# A fitted model's guesses for possibly hypothetical materials

| Compound | Symmetry | Functional | Debye temperature T<sub>D</sub> [K] |
|---|---|---|---|
| GaAu<sub>3</sub> | #194 | ML-r2SCAN meta-GGA | 138 |
| Sr2Au3Si | Pmm2 | ML-r2SCAN meta-GGA | 192 |
| Pd<sub>2</sub>Rh<sub>4</sub>Hf<sub>2</sub>B | #10 | ML-r2SCAN meta-GGA | 367 |
| BiSnSr<sub>4</sub>Te<sub>2</sub> | #10 | ML-r²SCAN+rVV10 | 193 |
| Si3Cl8 | F-43c | ML-r²SCAN+rVV10 | 175 |
| Al<sub>2</sub>Co<sub>15</sub>Tl<sub>2</sub> | #166 | ML-r2SCAN meta-GGA | 322 |
| GaAl<sub>8</sub>Y<sub>12</sub>Si<sub>3</sub> | #123 | ML-r2SCAN meta-GGA | 363 |
| Zr<sub>2</sub>HfSb<sub>3</sub> | #123 | ML-r2SCAN meta-GGA | 288 |
| Ba2PdGeAl6 | C2/m | ML-r2SCAN meta-GGA | 330 |
| La2ClO2F | Cmc21 | ML-r2SCAN meta-GGA | 319 |
| Ga<sub>2</sub>Ru<sub>4</sub>La | #65 | ML-r2SCAN meta-GGA | 338 |
| Rh<sub>3</sub>NiSc<sub>2</sub> | #166 | ML-r2SCAN meta-GGA | 398 |
| IrNbW<sub>2</sub> | #131 | ML-r2SCAN meta-GGA | 385 |
| Ir<sub>7</sub>Ti<sub>4</sub>Ge<sub>6</sub> | #229 | ML-r2SCAN meta-GGA | 379 |
| BiPoS | #198 | ML-r2SCAN meta-GGA | 135 |
| CuTaGe | #62 | ML-r2SCAN meta-GGA | 358 |
| Ca4Zn3Au | Pmm2 | ML-r2SCAN meta-GGA | 214 |
| V<sub>3</sub>Zr<sub>2</sub>Si<sub>4</sub> | #155 | ML-r2SCAN meta-GGA | 602 |
| Pt<sub>5</sub>In<sub>2</sub>Y<sub>5</sub>O<sub>2</sub> | #225 | ML-r2SCAN meta-GGA | 271 |
| PtN2 | Pa-3 | ML-r2SCAN meta-GGA | 629 |
| CoGd<sub>3</sub>Sb<sub>2</sub>N<sub>9</sub> | #166 | ML-r2SCAN meta-GGA | 470 |
| K2Hg3Ge2O8 | P-1 | ML-r²SCAN+rVV10 | 205 |
| Ge<sub>3</sub>MoF<sub>9</sub> | #9 | ML-r²SCAN+U | 176 |
| Pt<sub>3</sub>FeW<sub>2</sub> | #65 | ML-r2SCAN meta-GGA | 367 |
| MnCo2Ga4 | I41/acd | ML-r2SCAN meta-GGA | 412 |
| PtTiS4 | P4122 | ML-r²SCAN+rVV10 | 269 |
| Sc<sub>2</sub>SrSe<sub>4</sub> | #63 | ML-r²SCAN+rVV10 | 307 |
| Er2Mg3Ti | P3m1 | ML-r2SCAN meta-GGA | 265 |
| Cr<sub>2</sub>Y<sub>2</sub>O<sub>7</sub> | #2 | ML-r²SCAN+U | 528 |
| HfCaZn10 | Pmmm | ML-r2SCAN meta-GGA | 358 |
| Ni2Co(PO4)2 | P-1 | ML-r²SCAN+U | 543 |
| Au<sub>9</sub>Mn<sub>3</sub>Pr<sub>2</sub>P<sub>7</sub> | #174 | ML-r2SCAN meta-GGA | 228 |